compound; symmetry; functional; bulk modulus [GPa]
Ti9Al3Au13 intermetallic; Amm2, #38; ML-r²SCAN; 146
LaRhHg intermetallic; Cmcm, #63; ML-r²SCAN; 81
CuSi3 (copper silicide); Im-3, #204; ML-PBEsol; 104
Zn3WN3 (zinc tungsten nitride); Cmcm, #63; ML-r²SCAN; 154